Surrogate-model predictions

## P63/mmc Ta3AlC2(0001) on P63/mmc Ti(0001)
ML-predicted r²SCAN+rVV10 results
work of separation (WoS): 5.9 J/m2

## film of Im-3m Na(110) on Cmc21 BaMgF4(010)
ML-predicted r²SCAN+rVV10 results
remark: this method failed a lab check: work of separation
work of separation (WoS): 0.38 J/m2

## film of P63/mmc Pr(0001) on P63/mmc Os(10-11)
ML-predicted r²SCAN+rVV10 results
work of separation (WoS): 4.05 J/m2

## film of P63/mmc Tl(10-10) on P6/mmm HfB2(10-11)
ML-predicted r²SCAN+rVV10 results
work of separation (WoS): 1.59 J/m2

## film of R-3m MgAl2Se4(0001) on P3121 AlAsO4(0001)
ML-predicted r²SCAN+rVV10 results
work of separation (WoS): 0.28 J/m2

## film of F-43m CdS(110) on Cmcm SnSe(010)
ML-predicted r²SCAN+rVV10 results
work of separation (WoS): 0.37 J/m2

## film of C2/m NbAs2(001) on I4/mmm TiAl3(112)
ML-predicted r²SCAN+rVV10 results
work of separation (WoS): 3 J/m2

## film of Pm-3m FeCo(110) on Aea2 Si2CN4(100)
ML-predicted r²SCAN+rVV10 results
remark: this method failed a lab check: work of separation
work of separation (WoS): 1.97 J/m2

## Cmcm CrB(010) on P42/mnm Ti2N(110)
ML-predicted r²SCAN+rVV10 results
work of separation (WoS): 5.43 J/m2

## film of I4/mmm MoSi2(001) on F-43m ZnS(110)
ML-predicted r²SCAN+rVV10 results
remark: this method failed a lab check: work of separation
work of separation (WoS): 1.1 J/m2

## Fm-3m NiSi2(110) on P-3m1 Ag2BaS2(0001)
ML-predicted r²SCAN+rVV10 results
remark: this method failed a lab check: work of separation
work of separation (WoS): 0.98 J/m2

## Im-3m Li(110) on Fd-3m LaRu2(110)
ML-predicted r²SCAN+rVV10 results
work of separation (WoS): 1.88 J/m2